# A fitted model's guesses for real and hypothetical materials (not first-principles results)

Crystal; Symmetry; Theory; E_f [eV per atom]
trigonal Sc3TiC2S2; P3m1, #156; ML-DFT-r2SCAN; -1.50
cubic CsAg3HfSe4; P-43m, #215; ML-r2SCAN+rVV10; -0.81
orthorhombic RbAlH2; Cmcm, #63; ML-DFT-r2SCAN; -0.26
orthorhombic GaCo5B3; Cmcm, #63; ML-DFT-r2SCAN; -0.16